Machine-learning estimates, not calculations

At the estimated HSE06 level, the C_O-Cr_i complex in alpha-quartz SiO2 (P3221) shows a binding energy with pair and constituents neutral of 3.69 eV.
According to ML-HSE06, the nearest-neighbour pair of the Cd-on-La substitution and Te substituting for O in hexagonal La2O3 (remark: shallow levels aren't counted) has a +7/+5 ionization level above the VBM of 0.47 eV.